# Learned estimates of DFT results for real and hypothetical materials

ML-r²SCAN+U predicts that Ba<sub>2</sub>CaMn<sub>5</sub>O<sub>11</sub>Ru (Ibam) (at 300 K) has a C<sub>V</sub> per unit volume of 2.68 MJ/(m³ K).
ML-r²SCAN+rVV10 predicts that Cu<sub>2</sub>GaInSe<sub>2</sub>Te<sub>2</sub> (C2) (at 300 K) has a C<sub>V</sub> per unit volume of 1.54 MJ/(m³ K).
ML-r2SCAN gives Cs<sub>2</sub>O<sub>3</sub>Sn<sub>2</sub> (Pnma) (at 300 K) a C<sub>V</sub> per unit volume of 1.35 MJ/(m³ K).
ML-r2SCAN gives YRhTiO5 (Cmc21) (at 300 K) a C<sub>V</sub> per unit volume of 2.62 MJ/(m³ K).